Estimates for ideal, clean interfaces

At the surrogate r²SCAN+rVV10 level, the Sn (100)/La-ended La2SiO5 (010) (X1 oxyorthosilicate type) interface (remark: this method failed a lab check: a work of adhesion's change between two substrates) shows a work of separation of 0.71 J/m².